Surrogate-model predictions

{"compound": "film of H-phase Ti2AlN (0001) on cubic SrSe (100)", "method": "ML-estimated r2SCAN+rVV10", "remark": "this method failed a lab check: work of separation", "separation work [J m-2]": 1.27}
{"compound": "film of rhombohedral MgTiO3 (01-12) on orthorhombic FeP2 (010)", "method": "ML-estimated r2SCAN+rVV10", "separation work [J m-2]": 1.3}
{"compound": "film of orthorhombic Zr3AlN (001) on tetragonal Bi2O2Se (103)", "method": "ML-estimated r2SCAN+rVV10", "remark": "this method failed a lab check: work of separation", "separation work [J m-2]": 2.8}
{"compound": "film of hexagonal MoC (11-20) on orthorhombic FeAl3Si2 (100)", "method": "ML-estimated r2SCAN+rVV10", "separation work [J m-2]": 3.59}
{"compound": "film of cubic SrF2 (110) on tetragonal NaMgAs (101)", "method": "ML-estimated r2SCAN+rVV10", "separation work [J m-2]": 0.89}
{"compound": "film of MgCu2-type NdPt2 (100) on tetragonal MgSiAs2 (101)", "method": "ML-estimated r2SCAN+rVV10", "remark": "this method failed a lab check: work of separation", "separation work [J m-2]": 2.3}
{"compound": "Ta (110)/MoB (112)", "method": "ML-estimated r2SCAN+rVV10", "remark": "this method has passed no lab check, and failed one on pairs that react", "ideal work of separation (W_sep) [J m-2]": 5.08}
{"compound": "film of orthorhombic TiSi (110) on sillenite-type Bi12SiO20 (110)", "method": "ML-estimated r2SCAN+rVV10", "remark": "this method failed a lab check: work of separation", "separation work [J m-2]": 1.84}
{"compound": "Fm-3m LaH2(110) on C2/m Pt3Si(10-1)", "method": "ML-estimated r2SCAN+rVV10", "separation work [J m-2]": 2.45}
{"compound": "Pmmn Cu3Al(001) on Pnma PdSi(101)", "method": "ML-estimated r2SCAN+rVV10", "separation work [J m-2]": 2.92}
{"compound": "film of hexagonal Ru2B3 (10-10) on cubic LaS (100)", "method": "ML-estimated r2SCAN+rVV10", "separation work [J m-2]": 2.32}
{"compound": "film of trigonal Mg3Sb2 (10-11) on tetragonal ZnCN2 (100)", "method": "ML-estimated r2SCAN+rVV10", "separation work [J m-2]": 0.64}